Surrogate-model predictions

wurtzite beryllium monoxide (P6₃mc), tellurium hopping between interstitial positions, 2+ charge state
functional: ML-predicted r2SCAN
migration barrier: 2.01 eV

w-aluminium nitride, silicon–sodium defect pair (Si_{Al}–Naᵢ)
functional: surrogate HSE06
remark: shallow levels aren't counted
(2+/0) transition level above the valence band: 4.53 eV

4H-carborundum (P6₃mc), vacancy-mediated zinc diffusion on the carbon sublattice, neutral charge state
functional: ML-r2SCAN
migration barrier: 4.65 eV

monoclinic hafnium(IV) oxide (P2₁/c), niobium–titanium defect pair (Nb_{Hf}–Ti_{Hf})
functional: ML-predicted HSE06
pair binding energy for Nb_{Hf}• + Ti_{Hf}× → (Nb_{Hf}-Ti_{Hf})• (positive = bound): 0.08 eV